Estimates, from a fitted model

# ML-estimated thermal conductivity [W/m·K]; ML-estimated Vickers hardness [gigapascals]; ML-estimated bulk modulus B [gigapascals]; ML-estimated atomic volume [Å^3]
Cd0.99Hg0.01Te 3.62 0.60 41.0 33.2
Sc0.34Yb1.66Ge2O7 3.52 10.2 150 12.54
Ag0.2Cu1.8ZnSnSe4 2.44 2.34 60 23.2
Ba0.2Sr0.8SnO3 3.20 9.8 167 13.29
BaAl4O7 3.57 8.5 110 13.35
FeAs3 6.1 7.1 116 16.82
K6CdSiAs4 0.79 1.75 22.1 30.6
Ba3ScTm3O9 1.55 7.5 124 15.71
Bi2Pd2Yb 14.2 2.15 80 22.8
CdPC2O9 2.26 3.06 33.0 14.58
LiY0.7Lu0.3F4 4.32 2.63 83 11.83
Ge2H6O 3.86 1.47 8.6 12.83
Rb3Mn2S4 1.50 1.12 25.2 28.2
RbHgSb 1.16 1.09 22.6 36.2
CuCr1.57Sn0.43S4 1.61 3.94 87 17.75
BaSiPAs 2.78 5.2 52 25.8
CeOBr 2.46 3.41 53 21.3
InVFe2 14.8 5.5 152 13.55
Y2TeSe2 (space group Immm) 2.47 2.39 45.6 30.5
Nb10Cr3Sn3Te17 1.38 3.13 71 24.1
Mn12Ge4O13 2.68 5.4 107 12.83
HfTeP 5.5 4.77 68 21.5
BiSb0.0945P0.0555 5.4 0.309 36.6 33.6
Cs0.6Ag0.4Cl 0.351 0.398 18.5 32.3
Hg0.06Zn0.94S 5.3 2.03 76 20.1
La0.01Pr1.99O3 2.92 6.0 132 15.89
CaGa2SiSe6 0.79 4.09 41.0 24.8
Mo0.96W0.04N 25.7 28.1 355 10.02
K3Nd3Mn2W6O28 1.98 6.0 109 13.36
CuFe0.4Sn1.6S4 1.22 2.80 66 20.3
Cu2NiH8Se2O12 1.79 2.79 38.2 10.08
Si2F10C6O7 2.08 2.15 8.5 14.28